Rough figures, taken from calculations and perturbed at random

1. orthorhombic YF3 in Pnma, Co diffusing interstitially, charge state 0, unpaired electrons: 1: approximate HSE migration barrier (along [0 1 0]) 0.17 eV
2. BN in F-43m, Si migration by the vacancy mechanism, zinc-blende, on B's site, paired with a vacancy of B, charge -2: approximate r²SCAN migration barrier (in all three dimensions) 3.59 eV
3. fcc Rh in Fm-3m, N diffusing interstitially: approximate r²SCAN migration barrier (in all three dimensions) 1.27 eV
4. hexagonal La2O3 in P-3m1, vacancy-assisted diffusion of substitutional Zr on La sites, charge state -2: approximate r²SCAN migration barrier (within the (0 0 1) plane) 1.73 eV
5. bulk 2H-WSe2 in P63/mmc, K diffusing interstitially, charge state +1: approximate r²SCAN (remark: r2SCAN's barrier changed by -0.31 eV from the smaller supercell to the larger, so it may not be converged in the cell's size) migration barrier (within the (0 0 1) plane) 1.51 eV
6. polar orthorhombic HfO2 in Pca21, Ti diffusing interstitially, charge state +4: approximate r²SCAN migration barrier (along [0 0 1]) 2.81 eV
7. 4H-SiC in P63mc, vacancy-assisted diffusion of substitutional B on C sites, charge state -1: approximate r²SCAN migration barrier (within the (0 0 1) plane) 4.44 eV
8. θ-Al2O3 in C2/m, Hf diffusing interstitially, charge state +2: approximate r²SCAN (remark: r2SCAN's barrier changed by +0.30 eV from the smaller supercell to the larger, so it may not be converged in the cell's size) migration barrier (along [0 1 0]) 2.07 eV
9. zinc blende GaP in F-43m, B diffusing interstitially, charge state -1: approximate r²SCAN migration barrier (in all three dimensions) 1.09 eV
10. wurtzite GaN in P63mc, Na diffusing interstitially, charge state +1: approximate r²SCAN migration barrier (along [0 0 1]) 2.78 eV
11. zinc blende GaAs in F-43m, Pt diffusing interstitially, charge state 0: approximate r²SCAN migration barrier (in all three dimensions) 0.37 eV
12. bixbyite Sc2O3 in Ia-3, K diffusing interstitially, charge state +1: approximate r²SCAN migration barrier (in all three dimensions) 1.82 eV